VSb2/O-terminated diamond (111) contact
functional: ML-r²SCAN
interfacial energy γ: -3.8 J/m²

ScSb on AlN(10-10)
functional: ML-r²SCAN
interfacial energy γ: 1.7 J/m²

WGe2/Si (110) contact
functional: ML-r²SCAN
interfacial energy γ: 0.9 J/m²

PtGe2/4H-SiC (0001) contact
functional: ML-r²SCAN
interfacial energy γ: 1.3 J/m²

TiSb2/InGaAs2 (001) contact
functional: ML-r²SCAN
interfacial energy γ: 0.7 J/m²

YGe on AlGaN2(10-10)
functional: ML-r²SCAN
interfacial energy γ: 0.9 J/m²

W2B/Cd2SeTe (001) contact
functional: ML-r²SCAN
interfacial energy γ: 2.0 J/m²

YGa2/AlP (110) contact
functional: ML-r²SCAN
interfacial energy γ: 0.5 J/m²

ScPd3/CdSe (0001) contact
functional: ML-r²SCAN
interfacial energy γ: 0.2 J/m²

VNi2Ga/InP (001) contact
functional: ML-r²SCAN
interfacial energy γ: 0.2 J/m²

Ni3Sn4/Ge (111) contact
functional: ML-r²SCAN
interfacial energy γ: 0.7 J/m²

GdSi/4H-SiC (0001) contact
functional: ML-r²SCAN
interfacial energy γ: 1.9 J/m²

SrVO3/Ge (001) contact
functional: ML-r²SCAN
interfacial energy γ: 0.0 J/m²

NbGa3 on CdS(000-1)
functional: ML-r²SCAN
interfacial energy γ: 0.8 J/m²

Zr3Ga2 on Si(001), with segregated Ti
functional: ML-r²SCAN
interfacial energy γ: -0.1 J/m²

YZn3/In2AsP (110) contact
functional: ML-r²SCAN
interfacial energy γ: -0.1 J/m²